Estimates from a network trained on simulations for possibly hypothetical materials.

compound; symmetry; system; theory; remark; result
O4 V1 Y1; I4_1/a; fluorine on the oxygen site (F_O), at the chemical potential limit most favorable to the defect; ML-r²SCAN with HSE06 band edges; further charges may be stable; formation energy with Fermi level in mid gap -0.13 eV
monoclinic Ba2BiSbO6; -; lead on the bismuth site (Pb_Bi), at the chemical potential limit most favorable to the defect; ML-r²SCAN with HSE06 band edges; further charges may be stable; formation energy with Fermi level in mid gap -0.25 eV
Cr1 Na1 S1 Se1; R3m; sodium vacancy (V_Na), at the chemical potential limit most favorable to the defect; ML-r²SCAN+rVV10 with HSE06 band edges; further charges may be stable; formation energy with Fermi level in mid gap 0.08 eV
As1 Cd1 P1 Si1; I2_12_12_1; oxygen on the arsenic site (O_As), at the chemical potential limit most favorable to the defect; ML-r²SCAN with HSE06 band edges; further charges may be stable; formation energy with Fermi level in mid gap 2.22 eV
BaSnO3; R3m; interstitial H; an ML model of the study of a defect (r²SCAN, against HSE06's band edges, with one trapped carrier's self-interaction removed); further charges may be stable; defect's formation energy in mid-gap, under the growth that favours it -0.04 eV
F7 Sr1 Ta1; P2_1/m; sulfur on the fluorine site (S_F), at the chemical potential limit most favorable to the defect; ML-r²SCAN with HSE06 band edges; further charges may be stable; formation energy with Fermi level in mid gap 2.27 eV
B1 La3 O3 S3; P-1; zirconium on the lanthanum site (Zr_La); an ML model of the study of a defect (r²SCAN, against HSE06's band edges); further charges may be stable; defect's formation energy in mid-gap, under the growth that favours it 0.72 eV
BaCaO2; P3121; Ca vacancy, in the growth that favours it most; ML-r²SCAN with HSE06 band edges; further charges may be stable; formation energy with Fermi level in mid gap 1.15 eV
ordered In0.25Ga1.75O3; P-1; silicon on the gallium site (Si_Ga), at the chemical potential limit most favorable to the defect; ML-r²SCAN with HSE06 band edges; further charges may be stable; formation energy with Fermi level in mid gap -1.10 eV
Na2HgSnTe4; I-42m; Na vacancy, in the growth that favours it most; ML-r²SCAN+rVV10 with HSE06 band edges; further charges may be stable; formation energy with Fermi level in mid gap 0.49 eV
Cu1 In2 P1 S2; I-4m2; phosphorus vacancy (V_P), at the chemical potential limit most favorable to the defect; ML-r²SCAN with HSE06 band edges; further charges may be stable; formation energy with Fermi level in mid gap 1.55 eV
CdAlPSe; R3m; Ir on Al's site; an ML model of the study of a defect (r²SCAN+rVV10, against HSE06's band edges); further charges may be stable; defect's formation energy in mid-gap, under the growth that favours it 3.42 eV